Estimates from a network trained on simulations for real and hypothetical materials

amorphous Sb94Al6 oxide by ML-r2SCAN (remark: a learned potential made the glass) => formation energy -1.83 eV/atom
Rb2NaAlP2 in Ibam, no. 72 by ML-r2SCAN and r2SCAN+rVV10 => static permittivity 9.7
W/diamond(110) by ML-r2SCAN => interface energy 4.28 J/m²
Ca2ScO2(GaO3) in Pbam, no. 55, (201) surface by ML-r2SCAN => ionization energy 5.26 eV
Y3Bi4Pd15Rh2 in P6/mmm, no. 191 by ML-PBEsol => shear modulus 43.3 GPa
amorphous Si54Ti46 oxide by an ML model of a learned potential => density 2.86 g/cm³
P26H20Ta2 in Cc, no. 9 by ML-r2SCAN+rVV10 => energy of formation -0.09 eV/atom
Mg7Be2SeS8 in Fdd2, no. 43, (100) surface by ML-r2SCAN+rVV10 => surface energy 0.72 J/m2